Estimated by a model fitted to DFT

film of ThTe(111) on Ge(111)
functional: ML-r²SCAN+rVV10
remark: this method failed a lab check: work of separation
work of separation W_sep: 2.5 J m-2

film of WC(11-20) on IrGe(011)
functional: ML-r²SCAN+rVV10
work of separation W_sep: 3.3 J m-2

I4/mmm NbGa3(112) on C2/m TaSb2(10-1)
functional: ML-r²SCAN+rVV10
work of separation W_sep: 1.4 J m-2

film of Ta(110) on NiFe2O4(100) [spinel (110)]
functional: ML-r²SCAN+rVV10
remark: this method failed a lab check: work of separation
work of separation W_sep: 3.3 J m-2

I4/mcm Mo2B(211) on I41/amd YSi2(001)
functional: ML-r²SCAN+rVV10
work of separation W_sep: 3.6 J m-2

P4/nmm AgLaOS(001) on P4/nmm NdSF(001)
functional: ML-r²SCAN+rVV10
work of separation W_sep: 1.2 J m-2

film of Zn(0001) on Tl(10-10)
functional: ML-r²SCAN+rVV10
work of separation W_sep: 0.9 J m-2

film of HfS3(001) on BaPbO3(100)
functional: ML-r²SCAN+rVV10
work of separation W_sep: 0.7 J m-2

Li(110) on Mo-ended Mo3Si(110) (A15 structure)
functional: ML-r²SCAN+rVV10
remark: this method has passed no lab check, and failed one on pairs that react
work of separation W_sep: 2.4 J m-2

film of ZrTe(10-11) on Hf3Si2(100)
functional: ML-r²SCAN+rVV10
work of separation W_sep: 2.8 J m-2

film of Zr2Ni(211) on fcc Co(110)
functional: ML-r²SCAN+rVV10
work of separation W_sep: 4.3 J m-2

film of TiN(100) on CaCO3(10-14)
functional: ML-r²SCAN+rVV10
remark: this method failed a lab check: work of separation
work of separation W_sep: 0.8 J m-2